Machine-learning estimates, not calculations

Formula & Symmetry & Case & Method & Migration barrier [eV] \\
\hline
corundum aluminum oxide & - & Cr hopping between interstitial positions, singly positive & ML-r2SCAN & 3.23 \\
4H-silicon carbide & - & vacancy-assisted diffusion of substitutional As on C sites, singly positive & surrogate r2SCAN & 5.28 \\
gallium(III) phosphide & - & vacancy-assisted diffusion of substitutional C on Ga sites, doubly negative & ML-estimated HSE06 & 2.95 \\
bulk 2H-tungsten diselenide & - & B hopping between interstitial positions, singly negative & ML-HSE06 & 1.28 \\
α-quartz germania & - & As hopping between interstitial positions, singly positive & ML-HSE06 & 0.94 \\
YOF & R-3m & Au migration by the interstitial mechanism, rhombohedral, charge +1 & ML-predicted r2SCAN & 1.35 \\
wurtzite beryllia & - & Sb hopping between interstitial positions, singly negative & surrogate r2SCAN & 1.33 \\
tungsten & - & vacancy-assisted diffusion of substitutional Cd on W sites & surrogate r2SCAN & 2.08 \\
bixbyite scandia & - & vacancy-assisted diffusion of substitutional Cl on O sites, singly positive & ML-estimated HSE06 & 3.09 \\
bixbyite indium(III) oxide & - & Mn hopping between interstitial positions, net charge +4 & ML-r2SCAN & 1.44 \\
Ga2O3 & C2/m & Nb migration by the interstitial mechanism, β-phase, charge +3 & ML-r2SCAN & 1.27 \\
magnesia & - & S hopping between interstitial positions, doubly negative & ML-predicted r2SCAN & 1.7 \\
SrTiO3 & I4/mcm & Nb migration by the interstitial mechanism, tetragonal, charge +5 & estimated HSE06 & 3.2 \\
orthorhombic disilicon dinitride oxide & - & P hopping between interstitial positions, net charge +5 & surrogate r2SCAN & 2.21 \\
germanium & - & vacancy-assisted diffusion of substitutional Cd on Ge sites, doubly positive & ML-r2SCAN & 1.09 \\
tetragonal zirconium dioxide & - & Mo hopping between interstitial positions, doubly positive & ML-predicted r2SCAN & 2.44 \\
TiC & Fm-3m & In migration by the vacancy mechanism, rock-salt, on Ti's site, paired with a vacancy of Ti & estimated r2SCAN & 5.36 \\
HfO2 & Pca21 & N migration by the interstitial mechanism, polar orthorhombic, charge -3 & ML-r2SCAN & 1.32 \\
indium(III) phosphide & - & H hopping between interstitial positions, singly negative & ML-predicted r2SCAN & 1.09 \\
HfZrO4 & Pc & Sc migration by the interstitial mechanism, ordered ferroelectric, charge +3 & ML-predicted r2SCAN & 2.43 \\
ZnSe & F-43m & P migration by the vacancy mechanism, zinc-blende, on Se's site, paired with a vacancy of Se, charge -1 & ML-predicted r2SCAN & 2.26 \\
ZnTe & F-43m & Fe migration by the interstitial mechanism, zinc-blende, charge +1 & surrogate HSE06 & 0.41 \\
zinc-blende ZnS & - & Pt hopping between interstitial positions, doubly positive & ML-estimated HSE06 & 1.08 \\
hexagonal boron nitride & - & Pt hopping between interstitial positions, doubly positive & ML-predicted r2SCAN & 0.59 \\
titanium mononitride & - & vacancy-assisted diffusion of substitutional In on N sites & ML-predicted r2SCAN & 3.58 \\
aluminum arsenide & - & Be hopping between interstitial positions, net charge 0 & estimated r2SCAN & 0.96 \\
tetragonal stannous oxide & - & K hopping between interstitial positions, singly positive & ML-estimated r2SCAN & 0.58 \\
aluminum nitride & - & Hf hopping between interstitial positions, doubly positive & surrogate HSE06 & 1.91 \\
cuprite copper(I) oxide & - & Al hopping between interstitial positions, triply positive & ML-r2SCAN & 0.76 \\
WC-type tantalum mononitride & - & vacancy-assisted diffusion of substitutional Te on N sites & ML-estimated r2SCAN & 5.47 \\
diamond-cubic carbon & - & vacancy-assisted diffusion of substitutional S on C sites, doubly negative & estimated HSE06 & 7.39 \\
fluorite-type calcium fluoride & - & As hopping between interstitial positions, singly positive & ML-predicted r2SCAN & 1.16 \\